AgHf2(NO4)3 (space group R-3c) / ML-DFT-r2SCAN / effective electron mass in the c direction 4 m₀
CrFeGeBiP₂O₁₁ (space group P1̄) / ML-r2SCAN+U / effective electron mass in the c direction 6 m₀
La3C5ON9 (space group Pbcm) / ML-DFT-r2SCAN / effective electron mass in the c direction 2.1 m₀
Mg3CdPd3O7 (space group C2/c) / ML-DFT-r2SCAN / effective electron mass in the c direction 1.0 m₀
BaHf₄N₆ (space group Cmcm) / ML-DFT-r2SCAN / effective electron mass in the c direction 1.8 m₀
Ca2GdF11 (space group Ibam) / ML-DFT-r2SCAN / effective electron mass in the c direction 11 m₀
K₂Cs₃InCl₆ (space group C2/m) / ML-r2SCAN+rVV10 / effective electron mass in the c direction 0.7 m₀
BaMn2Se3 (space group Cmcm) / ML-r2SCAN+rVV10 / effective electron mass in the c direction 0.9 m₀
Sr₄TiMnO₈ (space group Cmmm) / ML-r2SCAN+U / effective electron mass in the c direction 1.3 m₀
RbPaP₂ (space group R3̄m) / ML-r2SCAN+rVV10 / effective electron mass in the c direction 6 m₀
Cs₂LiInSb₂ (space group Ibam) / ML-r2SCAN+rVV10 / effective electron mass in the c direction 0.6 m₀
Au₃SF₇ (space group Cmc2₁) / ML-DFT-r2SCAN / effective electron mass in the c direction 1.1 m₀
RbHSeO₄ (rubidium hydrogen selenate) (space group P1) / ML-DFT-r2SCAN / effective electron mass in the c direction 0.7 m₀
Sn₄I₆BrCl (space group P1) / ML-r2SCAN+rVV10 / effective electron mass in the c direction 0.9 m₀
Bi₂OS₂ (space group R3̄m) / ML-r2SCAN+rVV10 / effective electron mass in the c direction 1.4 m₀
(H₃O)CuCl₃ (space group Pnma) / ML-r2SCAN+rVV10 / effective electron mass in the c direction 13 m₀